All values below are estimates from a machine-learned model of what the named method would give, not calculations or measurements. Some random noise has been added.

Q: What is the ML-predicted HSE06 neutral-pair binding energy (positive when the pair is more stable than its separate neutral parts) for a defect pair in ZrSiO4 (I41/amd) with an interstitial Pt atom next to the Ca_Si substitutional defect? A: 6.85 eV.
For the dopant segregation energy (best interface site relative to the semiconductor interior, negative if the interface is preferred) of interstitial C at the buried interface of Ta3Sn (relaxed from COD 4123983)-covered Si(111) (remark: an idealized interface), ML-predicted r2SCAN yields -2.5 eV.
Result for Hf(0001)/LiCl(001) (rock salt structure) with a sheet density of 4.7e14 N atoms per cm² between film and substrate (remark: this method failed a lab check: a work of adhesion's change between two substrates), ML-predicted r2SCAN+rVV10 level, relaxed separation energy per unit area: 0.5 J/m².
Within ML-predicted r2SCAN, the dopant segregation energy (positive if the dopant prefers the semiconductor interior to every interface site) for an interstitial O atom at the junction of Mo and Si(001) (remark: an idealized interface) comes to -0.2 eV.
Q: What is the ML-predicted r2SCAN+rVV10 work of separation after relaxation for Au(111) on BaO(001) (rock salt structure) with 9.4 F atoms per square nanometre between them (remark: this method failed a lab check: a work of adhesion's change between two substrates)? A: about 1.14 J/m2.
Applied to RuO2(110) (rutile structure) covered first with a sheet density of 1.0e15 P atoms per cm² and then with Ru(0001) (remark: this method has passed no lab check, and failed one on pairs that react), ML-predicted r2SCAN+rVV10 gives the separation energy per unit area (after relaxation, impurity kept on the side that minimizes the energy) as 2.8 J/m².
The defect-defect binding energy that ML-predicted HSE06 assigns to Ca on a host lattice site adjacent to Y on the Ge sublattice in germanium (remark: all defects neutral) is about 2.29 eV.
In this work, the total binding energy for the Sn2ZnV complex in Si (remark: all defects neutral) at the ML-predicted HSE06 level is about 3.8 eV.
At the ML-predicted r2SCAN level, the interfacial segregation energy (energy at the preferred interface site, taking the semiconductor interior as zero) for the Zr6FeAl2/Si(001) heterointerface hosting S on a host lattice site (remark: an idealized interface) is -3.8 eV.
The segregation energy (negative when the best interface site is more stable than a site inside the semiconductor) that ML-predicted r2SCAN assigns to the Au_i defect where amorphous SiO2 meets Si(001) (remark: an idealized interface; a learned potential made the glass) is -0.39 eV.
Turning to the Ag_i defect at the interface that Si(001) forms with HfSn (relaxed from COD 2310242) (remark: an idealized interface), the ML-predicted r2SCAN segregation energy amounts to -2.1 eV.
For reference, the ML-predicted r2SCAN+rVV10 relaxed work of separation (impurity left on the energetically preferred surface) for a layer of Pd(111) on a substrate of β-silicon nitride-type Si3N4(10-10) with N at a dose of 2.3e14 cm^-2 sandwiched between them (remark: this method failed its lab check) is 2.3 J/m2.
